Formula	Functional	Remark	ΔE_form [eV atom⁻¹]
amorphous Zn20.5Ge11.2Zr8.4O59.8	ML-r2SCAN+rVV10	a learned potential made the glass	-2.15
amorphous La–Al–O–N (28.4 at.% La, 13.4 at.% Al, 49.5 at.% O and 8.7 at.% N)	ML-r2SCAN+rVV10	a learned potential made the glass	-3.21